Output of a DFT surrogate for known or invented materials (not simulated directly).

When NbPtSi on AlGaSb2 (110) is calculated with ML-r²SCAN with HSE06 band edges (remark: this method failed a lab check), the electron barrier is 0.43 eV.
We ran ML-r²SCAN with HSE06 band edges on WRh3 on SiGe (001) (remark: this method failed a lab check) and found that its electron barrier is 0.75 eV.
We ran ML-r²SCAN with HSE06 band edges on TaCr2 on InAlAs2 (001) (remark: this method failed a lab check) and found that its electron barrier is 0.63 eV.
We ran ML-r²SCAN with HSE06 band edges on MgRh on GaN (000-1) (remark: this method failed a lab check) and found that its electron barrier is 1.47 eV.
When AuAl2 on 3C-SiC (001) is calculated with ML-r²SCAN with HSE06 band edges (remark: this method failed a lab check), the electron barrier is 0.57 eV.
When Zr3In on diamond(001) is calculated with ML-r²SCAN with HSE06 band edges (remark: this method failed a lab check), the electron barrier is 3.89 eV.
When V5Si3 on CdS (10-10) is calculated with ML-r²SCAN with HSE06 band edges (remark: this method failed a lab check), the electron barrier is 0.10 eV.
When Pt2Sn3 on InGaAs2(110) is calculated with ML-r²SCAN with HSE06 band edges (remark: this method failed a lab check), the electron barrier is 0.07 eV.
We ran ML-r²SCAN with HSE06 band edges on RhSn on In2AsP (001) (remark: this method failed a lab check) and found that its electron barrier is -0.01 eV.
When ZrGa2 on GaN (0001) is calculated with ML-r²SCAN with HSE06 band edges (remark: this method failed a lab check), the electron barrier is 0.68 eV.
We ran ML-r²SCAN with HSE06 band edges on W2B on Si (110), with interfacial Pt (remark: this method failed a lab check) and found that its electron barrier is 0.66 eV.
When Zr5Si3 on AlN (10-10) is calculated with ML-r²SCAN with HSE06 band edges (remark: this method failed a lab check), the electron barrier is 2.38 eV.